Surrogate-model predictions

compound & functional & work of separation per unit area [J m⁻²] \\
\hline
P4/mmm TiAl(110) on Pnma Cr3C(011) & surrogate r²SCAN+rVV10 & 4.41 \\
F-43m ZnS(100) on Fd-3m Si(110) & surrogate r²SCAN+rVV10 & 1.58 \\